Source of all values: a machine-learned model estimating the named method's output, not calculations or measurements. Some random noise has been added.

According to ML-DFT (r2SCAN), the relaxed separation work for CuPd(110) in contact with YF$_{3}$(001) across an interface containing 3/4 ML of oxygen (remark: not checked against measurements) equals 0.7 J m⁻².
When rutile-structured TiO$_{2}$(100) coated with TiN(001), with 12.3 nitrogen atoms per square nanometre at the boundary (remark: this method failed a lab check: a work of adhesion's change between two substrates) is treated with ML-r2SCAN+rVV10, the work of separation (relaxed, with the impurity staying on whichever surface gives the lower energy) is about 0.5 J m⁻².
What does ML-DFT (r2SCAN) give for the relaxed separation work of rutile-structured TiO$_{2}$(100) covered first with 0.18 ML of nitrogen and then with Ir(001) (remark: not checked against measurements)? 0.4 J m⁻².
What does ML-r2SCAN+rVV10 give for the relaxed work of separation of Os(0001) on Ta$_{2}$C(01$\bar{1}$2) with 6.6 atoms/nm² of manganese trapped beneath the film (remark: this method has passed no lab check, and failed one on pairs that react)? about 4.6 J m⁻².
For an overlayer of Al(111) on B-terminated HfB$_{2}$(0001) with sulfur at a coverage of 0.56 ML at the buried interface (remark: not checked against measurements), ML-DFT (r2SCAN) gives the work of separation (relaxed separated slabs minus the joined interface, per unit area, with the impurity on its preferred side) as about 1.12 J m⁻².
Q: What is the ML-r2SCAN+rVV10 work of separation for a layer of Ag(001) on a substrate of VC(001) with nitrogen impurities at 1.2e15 cm⁻² sandwiched between them (remark: this method has passed no lab check, and failed one on pairs that react)? A: 0.32 J m⁻².
Estimated work of separation after relaxation for O-terminated PdCoO$_{2}$(0001) coated with Pt$_{3}$Sn(111), with 0.75 ML of oxygen at the boundary (remark: this method has passed no lab check, and failed one on pairs that react) (ML-r2SCAN+rVV10): 1.4 J m⁻².
In the case of an interface holding boron at a dose of 4.5e14 cm^-2 between Co(0001) and N-terminated MoN(11$\bar{2}$0) (remark: this method has passed no lab check, and failed one on pairs that react), the separation energy per unit area (after relaxation, impurity kept on the side that minimizes the energy) from ML-r2SCAN+rVV10 is 2.66 J m⁻².
The entry for an interface holding boron impurities at 6.2e14 cm⁻² between RuAl(110) and baddeleyite-structured HfO$_{2}$(111) (remark: this method failed a lab check: a work of adhesion's change between two substrates) records the ML-r2SCAN+rVV10 work of separation after relaxation as 1.84 J m⁻².
For Pt$_{3}$Sn(111) bonded to O-terminated PdCoO$_{2}$(0001) with 7.9e14 atoms/cm² of aluminum in between (remark: this method has passed no lab check, and failed one on pairs that react), the film-substrate work of separation (including relaxation, with the impurity remaining on the surface where it is more stable) expected from ML-r2SCAN+rVV10 is 3.8 J m⁻².
Modelling an overlayer of Ag(001) on V-terminated SrVO$_{3}$(001) with 8.2 atoms/nm² of oxygen at the buried interface (remark: not checked against measurements) with ML-DFT (r2SCAN), one finds that the relaxed work of separation (impurity left on the energetically preferred surface) is 1.4 J m⁻².
Density functional theory with ML-r2SCAN+rVV10 puts the work of adhesion (energy per area to part the interface into relaxed surfaces, leaving the impurity where the energy is lower) for V(110) on LaAlO$_{3}$(11$\bar{2}$0) with a sheet density of 4.9e14 nitrogen atoms per cm² between them (remark: this method failed a lab check: a work of adhesion's change between two substrates) at about 2.61 J m⁻².
Our ML-DFT (r2SCAN) estimate of the film-substrate work of separation (including relaxation, with the impurity remaining on the surface where it is more stable) for VN(110) coated with Cu(001), with a sheet density of 8.4e14 chromium atoms per cm² at the boundary (remark: not checked against measurements) is 2.8 J m⁻².
Turning to the Rh(111)/α-cristobalite-structured SiO$_{2}$(111) stack with 13.3 hydrogen atoms per square nanometre between the layers (remark: this method failed a lab check: a work of adhesion's change between two substrates), the ML-r2SCAN+rVV10 work of separation after relaxation amounts to 0.54 J m⁻².
The entry for a film of Pd(001) on Y$_{2}$SiO$_{5}$($\bar{1}$11) with 4.0e14 carbon atoms per square centimetre at the interface (remark: not checked against measurements) records the ML-DFT (r2SCAN) relaxed work of separation as 0.91 J m⁻².
Result for the Cu(001)-on-Sr-terminated SrMoO$_{3}$(001) interface carrying 3.8e14 sulfur atoms per square centimetre (remark: not checked against measurements), ML-DFT (r2SCAN) level, impurity-modified work of separation: 1.1 J m⁻².
For Pt(001) bonded to tetragonal zirconia-structured HfO$_{2}$(101) with boron at a dose of 5.6e14 cm^-2 in between (remark: this method failed a lab check: a work of adhesion's change between two substrates), the ML-r2SCAN+rVV10 work of separation after relaxation is 2.0 J m⁻².
ML-r2SCAN+rVV10 relaxed work of adhesion for the CuPd(110)/WO$_{2}$(100) stack with nitrogen at a coverage of 0.22 ML between the layers (remark: this method has passed no lab check, and failed one on pairs that react): 1.74 J m⁻².
